Note: every value here is a machine-learned estimate of the named method's result; none was calculated or measured. Some random noise has been added.

We consider Cr(110) in contact with C-ended tungsten carbide-type WC(0001) across an interface containing 7.5 atoms/nm² of N (remark: not checked against measurements), for which the estimated r2SCAN impurity-modified work of separation is about 5.2 J/m².
For a system consisting of the Ir(111)/rutile-type OsO2(110) interface with 5.0 atoms/nm² of B (remark: not checked against measurements), the estimated r2SCAN relaxed interfacial work of separation is about 2.6 J/m².
Going by estimated r2SCAN, the film-substrate work of separation (including relaxation, with the impurity remaining on the surface where it is more stable) for Re(0001)/rock salt-type MgO(110) with 10.3 atoms of C per square nanometre between film and substrate (remark: not checked against measurements) should be 2.40 J/m².
The work of separation (relaxed separated slabs minus the joined interface, per unit area, with the impurity on its preferred side) for B-ended CuAl2-type W2B(001) coated with Ca(111), with Zr at an areal density of 9.7 nm^-2 at the boundary (remark: this method has passed no lab check, and failed one on pairs that react), according to estimated r2SCAN+rVV10, is 1.9 J/m².
Within estimated r2SCAN+rVV10, the relaxed work of separation for the interface between Sb(0001) and rutile-type TiO2(110) containing 7.3 atoms of O per square nanometre (remark: this method failed a lab check: a work of adhesion's change between two substrates) comes to about 1.28 J/m2.
What does estimated r2SCAN give for the impurity-modified work of separation of Sn(100) in contact with Ta-ended TaB2(0001) (aluminium diboride structure) across an interface containing an amount of F equivalent to 1/3 ML (remark: not checked against measurements)? 1.9 J/m2.
Within the estimated r2SCAN approximation, the relaxed work of adhesion for Ag(111) in contact with YF3(001) (β-YF3 structure) across an interface containing 2.3 Cr atoms per square nanometre (remark: not checked against measurements) takes the value 0.7 J/m2.
For Pb(111) on Zr-ended 211 MAX-type Zr2SnC(0001) with 10.2 atoms/nm² of Cl between them (remark: this method has passed no lab check, and failed one on pairs that react), we find the estimated r2SCAN+rVV10 relaxed work of separation (impurity left on the energetically preferred surface) to be 0.5 J/m2.
The short answer is that the estimated r2SCAN+rVV10 relaxed adhesion energy (work per area to split the interface, minimized over which surface keeps the impurity) for Sb(0001) deposited over an amount of N equivalent to 0.62 ML on anti-CdI2-type Ta2C(01-11) (remark: this method has passed no lab check, and failed one on pairs that react) is 0.51 J/m2.
In the case of an overlayer of Zr(0001) on bixbyite-type Sc2O3(110) with a sheet density of 5.1e14 N atoms per cm² at the buried interface (remark: this method failed a lab check: a work of adhesion's change between two substrates), the work of separation after relaxation from estimated r2SCAN+rVV10 is 2.2 J/m².
Within estimated r2SCAN+rVV10, the work of adhesion (energy per area to part the interface into relaxed surfaces, leaving the impurity where the energy is lower) for the Cu(001)/RuO2(100) (rutile structure) stack with H impurities at 1.3e15 cm⁻² between the layers (remark: this method has passed no lab check, and failed one on pairs that react) comes to 2.1 J/m2.
Modelling Nb(110) on ilmenite-type MgTiO3(10-14) with C at a coverage of 0.89 ML where the two meet (remark: not checked against measurements) with estimated r2SCAN, one finds that the film-substrate work of separation (including relaxation, with the impurity remaining on the surface where it is more stable) is 0.0 J/m2.
The relaxed film-substrate work of separation that estimated r2SCAN assigns to bixbyite-type In2O3(110) coated with Ni(001), with 1.4 atoms of O per square nanometre at the boundary (remark: not checked against measurements) is 1.57 J/m².
Estimated relaxed work of separation (cost per unit area of detaching the film, with the impurity on the more favourable face) for Fe(110) bonded to Pd-ended delafossite-type PdCoO2(0001) with 1.5 atoms/nm² of Mn in between (remark: not checked against measurements) (estimated r2SCAN): 4.5 J/m2.
For the work of separation after relaxation of the interface between CuAu(101) and Si-ended La2SiO5(010) (X1 oxyorthosilicate structure) containing 6.5 atoms of B per square nanometre (remark: not checked against measurements), estimated r2SCAN yields 0.82 J/m².
